Machine-learning estimates, not calculations

- film of P6₃/mcm Y₅Si₃(101̄0) on P4/mmm NbIr(101): ML-estimated r²SCAN+rVV10 work per unit area to separate the interface into two free surfaces 3.4 J/m2
- film of Fm3̄m InTe(100) on Cmcm ScGe(010): ML-estimated r²SCAN+rVV10 work per unit area to separate the interface into two free surfaces 1.1 J/m2